Estimates, from a fitted model

# ML-estimated fundamental gap [eV]; ML-estimated thermal conductivity κ [W/(m K)]; ML-estimated formation enthalpy [eV atom⁻¹]
Pm$_2$Br$_3$: 0.68 1.11 -1.86
PbMnO$_4$: 1.36 5.4 -1.42
Sc2ZnO4: 5.06 8.7 -3.33
CdS$_{0.85}$Se$_{0.15}$: 2.23 5.01 -0.77
InPH$_9$C$_3$I$_3$: 2.82 1.29 -0.13
Li$_{0.8}$Ag$_{1.2}$GeSe$_3$: 1.66 0.432 -0.48
Cu0.5SePb1.6625Ba0.0875S4: 1.15 0.71 -0.33
Si$_2$Hg$_6$Se$_7$: 1.53 0.377 -0.32
Ga$_2$HgBa$_4$Se$_8$: 2.13 0.52 -1.55
RbAu$_{0.99}$H$_{0.01}$Se: 2.18 0.72 -0.75
La$_2$Te$_{0.05}$C$_{0.95}$N$_2$O$_2$: 3.79 3.40 -2.31
Ga$_{0.1}$In$_{0.9}$As$_{0.76}$Sb$_{0.24}$: 0.31 5.1 -0.24
PbNa$_8$O$_6$: 2.70 3.50 -1.52
Cr$_{1.9}$Ga$_{0.1}$Se$_3$: 0.79 2.27 -0.70
HfZr2S6: 1.73 5.5 -1.77
CrBa2O5: 1.86 1.72 -2.68